| compound | space group | case | theory | remark | result |
|---|---|---|---|---|---|
| 81MgO–19In2O3 glass (mol%) | - | - | ML-r2SCAN meta-GGA | a learned potential made the glass | low-frequency dielectric constant 12.2 |
| La2GeTe4 | No. 122 | - | ML-r²SCAN+rVV10 | - | rigidity modulus 23.4 GPa |
| TlZnBO3 | No. 2 | - | ML-r2SCAN meta-GGA | - | E_form -1.83 eV/atom |
| 36.1B2O3–55.8HfO2–8.2ZrO2 glass (mol%) | - | - | ML-r²SCAN with HSE06's shift | a learned potential made the glass; this method failed a lab check | predicted Tauc band gap 5.84 eV |
| In0.25Al0.125Ga0.625N/InxGa1−xN (x = 0.1875) heterostructure, pseudomorphic on GaN(10−10) | - | - | ML-HSE06 + spin-orbit coupling | this method failed a lab check | valence band offset of In0.25Al0.125Ga0.625N with respect to In0.1875Ga0.8125N -0.05 eV |
| 59HfO2–21ZrO2–20CaO glass (mol%) | - | - | ML-r2SCAN meta-GGA | a learned potential made the glass | low-frequency dielectric constant 18.8 |
| Mg4PdAg | F-43m | - | ML-r2SCAN meta-GGA | - | predicted E_gap 0.00 eV |
| P-6m2 InSe(0001) on Cmc21 SrBi2Ta2O9(100) | - | - | ML-r²SCAN+rVV10 with HSE06 band edges | - | valence band offset of InSe with respect to SrBi2Ta2O9 2.51 eV |
| Ag2BiTeS6 | R-3 | - | ML-r2SCAN meta-GGA | - | predicted E_gap 0.00 eV |
| LaPd6Au | No. 123 | - | ML-r2SCAN meta-GGA | - | E_form -0.44 eV/atom |
| Ta2WO7 | No. 14 | - | ML-r²SCAN+rVV10 | - | predicted E_gap 0.00 eV |
| Li7PS2 | R-3 | (40-41) surface | ML-RPBE | - | Ead of C using RPBE 4.34 eV |
| BaGaAlSe4 | No. 125 | for T = 300 K | ML-r²SCAN+rVV10 | - | phonon thermal conductivity of the isotopically pure crystal 2.96 W m-1 K-1 |
| ordered Hg0.75Zn0.25S | No. 215 | Li-for-Hg substitution (Li_Hg), in the growth limit that most favours this defect | ML-r²SCAN+rVV10 with HSE06 band edges | further charges may be stable | formation energy with the Fermi level at midgap 0.32 eV |
| amorphous Zn51Sn24Si18Hf7 oxide | - | - | ML-r2SCAN meta-GGA | a learned potential made the glass | low-frequency dielectric constant 12.3 |
| Mo(PO4)Br | No. 12 | - | ML-r²SCAN+U and HSE06 | - | static dielectric constant 9.1 |
| Sr2Nb6Cu3B2O16 | P-3m1 | - | ML-r2SCAN meta-GGA | without LO-TO splitting | highest optical phonon frequency at Γ 1070 cm^-1 |
| Hg2Ga2S5 | Cc | - | ML-r2SCAN meta-GGA | - | high-frequency dielectric constant ε∞ 6.58 |
| BaMgAsF | No. 129 | Cr-for-Mg substitution (Cr_Mg) | ML-HSE06 hybrid DFT | further charges may be stable | (0/+) charge transition level above the VBM 0.55 eV |
| 64SnO2–14.3Ta2O5–14.9SiO2–6.9ZnO glass (mol%) | - | - | ML-r2SCAN meta-GGA | a learned potential made the glass | low-frequency dielectric constant 13.8 |
| 66TiO2–22SiO2–12ZrO2 glass (mol%) | - | - | ML-r²SCAN+rVV10 | a learned potential made the glass | Young's modulus 105 GPa |
| C6H12N2O2S | No. 14 | - | ML-r²SCAN+rVV10 | - | effective hole mass 8.1 m_0 |
| SrN2O6(111) grown on BaSnO3(110) | - | - | ML-r²SCAN+rVV10 with HSE06 band edges | - | valence band offset of SrN2O6 with respect to BaSnO3 -1.62 eV |
| Ca0.44La0.37Zr0.19O0.165N0.807 glass | - | - | ML-r²SCAN+rVV10 | a learned potential made the glass | Young's modulus 65 GPa |
| Cu2Ga3 | No. 123 | neutral Ga vacancy (V_Ga), under gallium-rich conditions | ML-r2SCAN meta-GGA | - | defect formation enthalpy ΔHf 0.13 eV |
| MgAl2O4(110) grown on cubic SrZrO3(110) | - | - | ML-r²SCAN+rVV10 with HSE06 band edges | - | valence band offset of MgAl2O4 with respect to SrZrO3 -0.54 eV |
| In0.4375Al0.5625As0.25P0.75/In0.125Al0.0625Ga0.8125As heterostructure, pseudomorphic on GaAs(001) | - | - | ML-HSE06 + spin-orbit coupling | this method failed a lab check | valence band offset of In0.4375Al0.5625As0.25P0.75 with respect to In0.125Al0.0625Ga0.8125As -0.64 eV |
| AgNbO3/KTaO3 on BaTiO3(001) | - | - | an ML model of a dielectric-dependent hybrid + spin-orbit coupling | this method failed a lab check | conduction band offset of KTaO3 with respect to AgNbO3 0.64 eV |
| SrCoF5 | No. 14 | - | ML-HSE06 hybrid DFT | - | predicted E_gap 4.24 eV |
| Sc6TaSi4Pb5W | No. 12 | - | ML-r2SCAN meta-GGA | - | plasma frequency 2.58 eV |
| (201)-oriented V6PdGe surface | No. 200 | - | ML-r2SCAN meta-GGA | - | γ_surf 2.45 J/m2 |
| amorphous Ti54Ta42Si4 oxide | - | - | ML-r²SCAN with HSE06's shift | a learned potential made the glass; this method failed a lab check | predicted Tauc band gap 4.22 eV |